Crystal	Functional	Remark	Young's modulus [GPa]
melt-quenched amorphous Mg$_{67}$H$_{33}$ (2.433 g/cm3)	ML-r²SCAN+rVV10	a learned potential made the glass	77